Estimates, from a fitted model

Table. ML-estimated photoelectric work function [electron-volts].
Nd₀.₉₅Ce₀.₀₅ | 3.14
Re3As4 | 5.00
AgIn | 4.27
As₂GeSe₆ | 5.20
Ni₀.₇₅Au₀.₂₅ | 4.91
C₃CsHgN₃O₃ (P2₁/c) | 4.85